Estimated by a model fitted to DFT

Q: What does surrogate r2SCAN+rVV10 give for a film of ZrMo2 (110) [Fd-3m] on Cu3Au (110) [Pm-3m]?
A: The work of separation is 4.03 J/m².

Task: estimate the surrogate r2SCAN+rVV10 result for a film of NbB2 (10-11) [P6/mmm] on CaZn2As2 (10-11) [P-3m1] (remark: this method failed a lab check: work of separation).
Answer: work of separation 1.05 J/m²

Q: What does surrogate r2SCAN+rVV10 give for a film of Mo3Si (110) [Pm-3n] on Al2TiO5 (010) [Cmcm] (remark: this method failed a lab check: work of separation)?
A: The work of separation is 1.83 J/m².

Task: estimate the surrogate r2SCAN+rVV10 result for P21/c HfO2(10-1) on Pmc21 AlInN2(110) [wurtzite (10-10)].
Answer: work of separation 2.27 J/m²

Task: estimate the surrogate r2SCAN+rVV10 result for Hf-terminated SrHfO3 (010) covered by Zr (0001) (remark: this method failed a lab check: a work of adhesion's change between two substrates).
Answer: work of separation 2 J/m²

Q: What does surrogate r2SCAN+rVV10 give for Pm-3m TiTc(100) on Fd-3m LuIr2(110)?
A: The work of separation is 5.03 J/m².

Q: What does surrogate r2SCAN+rVV10 give for Pnnm Pd2B(110) on Cmcm HfGe2(001)?
A: The work of separation is 2.32 J/m².

Q: What does surrogate r2SCAN+rVV10 give for I-4 Ti3Ge(110) on P41212 SiO2(001) (remark: this method failed a lab check: work of separation)?
A: The work of separation is 2.7 J/m².